Estimates for ideal, clean interfaces

Ru(0001) with a Rh(110) overlayer | ML-estimated r2SCAN+rVV10 | work of separation: 4.71 J m⁻²
KZnF3(100) with a WSi2(001) overlayer | ML-estimated r2SCAN+rVV10 (remark: this method failed a lab check: work of separation) | work of separation: 1.2 J m⁻²
PtSn(10-11) with a RuB2(110) overlayer | ML-estimated r2SCAN+rVV10 | work of separation: 2.67 J m⁻²
Nb3B2(100) with a TaRu(101) overlayer | ML-estimated r2SCAN+rVV10 | work of separation: 4.62 J m⁻²
Ag(110) with an In(001) overlayer | ML-estimated r2SCAN+rVV10 | work of separation: 1.74 J m⁻²
RbSmSe2(10-14) with a Sr2NI(0001) overlayer | ML-estimated r2SCAN+rVV10 | work of separation: 0.2 J m⁻²
MoSi2(001) with a Ni3N(0001) overlayer | ML-estimated r2SCAN+rVV10 | work of separation: 4.85 J m⁻²
SiGe(110) with a VRh3(100) overlayer | ML-estimated r2SCAN+rVV10 (remark: this method failed a lab check: work of separation) | work of separation: 4.12 J m⁻²
CaZrO3(001) with a ScAl3(110) overlayer | ML-estimated r2SCAN+rVV10 (remark: this method failed a lab check: work of separation) | work of separation: 1.89 J m⁻²
FeAl3Si2(100) with a TiB2(10-12) overlayer | ML-estimated r2SCAN+rVV10 | work of separation: 3.36 J m⁻²
Fm-3m ScB12(110) on Fd-3m YNi2(110) | ML-estimated r2SCAN+rVV10 | work of separation: 4.89 J m⁻²
OsSb2(101) with a cubic TaN(100) overlayer | ML-estimated r2SCAN+rVV10 (remark: this method failed a lab check: work of separation) | work of separation: 2.28 J m⁻²
TiO2(112) [I41/amd] with a ZrMo2(100) overlayer | ML-estimated r2SCAN+rVV10 (remark: this method failed a lab check: work of separation) | work of separation: 2.72 J m⁻²
ZnGa2Te4(001) with a LaPd3(100) overlayer | ML-estimated r2SCAN+rVV10 (remark: this method failed a lab check: work of separation) | work of separation: 1.99 J m⁻²
Pm-3m RuAl(111) on P42/mnm SnO2(100) | ML-estimated r2SCAN+rVV10 (remark: this method failed a lab check: work of separation) | work of separation: 2.23 J m⁻²
P213 CoSi(111) on P63/mmc Ti3AlC2(0001) | ML-estimated r2SCAN+rVV10 | work of separation: 5.01 J m⁻²
Ca(111)–LiYF4(112) interface | ML-estimated r2SCAN+rVV10 (remark: this method failed a lab check: a work of adhesion's change between two substrates) | work of separation: 0.6 J m⁻²
Pb2ZrTiO6(100) [perovskite (110)] with a CoAl(110) overlayer | ML-estimated r2SCAN+rVV10 (remark: this method failed a lab check: work of separation) | work of separation: 1.79 J m⁻²
P-421c Pd4Se(100) on Pm-3m HoMg(110) | ML-estimated r2SCAN+rVV10 | work of separation: 4.04 J m⁻²
Fm-3m LuS(100) on P4/nmm WO3(001) | ML-estimated r2SCAN+rVV10 (remark: this method failed a lab check: work of separation) | work of separation: 1.97 J m⁻²
Fm-3m Rh(111) on Fm-3m LaSb(100) | ML-estimated r2SCAN+rVV10 | work of separation: 2.69 J m⁻²
PbSe(100) with a Ti4O5(100) overlayer | ML-estimated r2SCAN+rVV10 (remark: this method failed a lab check: work of separation) | work of separation: 1.43 J m⁻²
Fm-3m Cu(100) on C2/c BiO2(100) | ML-estimated r2SCAN+rVV10 (remark: this method failed a lab check: work of separation) | work of separation: 1.17 J m⁻²
P63/mmc Tb(0001) on I41/amd TbVO4(100) | ML-estimated r2SCAN+rVV10 (remark: this method failed a lab check: work of separation) | work of separation: 2.25 J m⁻²
Ge(111) with a Ba3SnO(111) overlayer | ML-estimated r2SCAN+rVV10 (remark: this method failed a lab check: work of separation) | work of separation: 1.98 J m⁻²
Fm-3m La(111) on Fm-3m Mg2Sn(110) | ML-estimated r2SCAN+rVV10 (remark: this method failed a lab check: work of separation) | work of separation: 1.64 J m⁻²
Cs(100) with a FeAl3Si2(001) overlayer | ML-estimated r2SCAN+rVV10 | work of separation: 1.13 J m⁻²
Li(110) with a Ta2Si(112) overlayer | ML-estimated r2SCAN+rVV10 | work of separation: 2.16 J m⁻²
SrS2(001) with a Ba3SnO(100) overlayer | ML-estimated r2SCAN+rVV10 (remark: this method failed a lab check: work of separation) | work of separation: 2.41 J m⁻²
Cmcm ScSi(001) on P63/mmc V2AlC(0001) | ML-estimated r2SCAN+rVV10 | work of separation: 3.62 J m⁻²
In(101)–AlF3(10−10) interface | ML-estimated r2SCAN+rVV10 (remark: this method failed a lab check: a work of adhesion's change between two substrates) | work of separation: 0.2 J m⁻²
NaI(110) with a NbAu2(10-10) overlayer | ML-estimated r2SCAN+rVV10 (remark: this method failed a lab check: work of separation) | work of separation: 1.08 J m⁻²